Estimated by a model fitted to DFT

When H migration by the vacancy mechanism in SiC (P63mc) (4H, on C's site, paired with a vacancy of C, charge -1) is calculated with ML-estimated DFT (r2SCAN), the migration barrier is 3.08 eV.

We ran ML-predicted hybrid DFT (HSE06) on Te on O's site next to a vacancy of O in HfO2 (Pca21) (remark: shallow levels aren't counted) and found that its charge-state transition level (6+/4+) referenced to the VBM is 0.69 eV.